## junction between KTaO$_3$ and YLuO$_3$, coherently strained to (001)-oriented Y$_{0.5}$Bi$_{0.5}$Sc$_{0.25}$Lu$_{0.75}$O$_3$
an ML model of a dielectric-dependent hybrid with spin–orbit coupling results
remark: this method failed a lab check
valence band offset (KTaO$_3$ relative to YLuO$_3$): -0.24 eV

## junction between NaSbO$_3$ and KTaO$_3$, coherently strained to (001)-oriented LaAlO$_3$
an ML model of a dielectric-dependent hybrid with spin–orbit coupling results
remark: this method failed a lab check
valence band offset (NaSbO$_3$ relative to KTaO$_3$): -0.74 eV